## rhombohedral NaScO2(0001) on rhombohedral BaGeF6(01-12)
ML-r2SCAN+rVV10 with HSE06 band edges results
valence offset (film less substrate): 5.95 eV

## GaSe(0001) (P-6m2) on tetragonal Cu2ZnSnS4(100)
ML-r2SCAN+rVV10 with HSE06 band edges results
valence offset (film less substrate): 0.98 eV

## hexagonal BN(0001) on orthorhombic GdScO3(110)
ML-r2SCAN+rVV10 with HSE06 band edges results
remark: 4f levels left out
valence offset (film less substrate): -0.52 eV

## cubic InP(110) on hexagonal ZnS(10-10) [4H polytype]
ML-r2SCAN+rVV10 with HSE06 band edges results
valence offset (film less substrate): 0.88 eV

## orthorhombic KAuO2(001) on hexagonal Na3As(0001)
ML-r2SCAN+rVV10 with HSE06 band edges results
valence offset (film less substrate): -1.96 eV

## R-3m RbPrSe2(10-11) on P21/c La2Si2O7(001)
ML-r2SCAN+rVV10 with HSE06 band edges results
remark: 4f levels left out
valence offset (film less substrate): 2.44 eV

## tetragonal InGaP2(112) [zincblende (110)] on orthorhombic SnWO4(100)
ML-r2SCAN+rVV10 with HSE06 band edges results
valence offset (film less substrate): 0.92 eV

## tetragonal Ba3In2O6(001) on tetragonal ZnIn2Te4(100)
ML-r2SCAN+rVV10 with HSE06 band edges results
valence offset (film less substrate): 0.12 eV